Na4HgSi2S7 [Cc] by ML-HSE → ε∞ 4.04
As2Te2O9 [R-3c] by ML-HSE → ε∞ 4.32
Gd2HfO5 [Cmcm] by ML-r2SCAN and HSE06 → ε∞ 3.50
Cu2MgGeSe4 [I-42m] by ML-HSE → ε∞ 7.67
MgCr2Se4 [Fd-3m] by ML-HSE → ε∞ 7.80
Ga2Co2Cu2O7 [P2/m] by ML-HSE → ε∞ 4.96
Ag2B2Se3S [C2] by ML-r²SCAN → ε∞ 7.89
MgGe2O5 [Cmce] by ML-r²SCAN → r2SCAN high-frequency relative permittivity 3.48
CuCoP2O7 [C2] by ML-r2SCAN+U and HSE06 → ε∞ 3.26
Na3PO4 (tribasic sodium phosphate) [P-43n] by ML-r²SCAN → r2SCAN high-frequency relative permittivity 2.21
Zr3GeO8 [P-43m] by ML-HSE → ε∞ 4.52
Sn2SeS3 [C2/m] by ML-HSE → ε∞ 6.81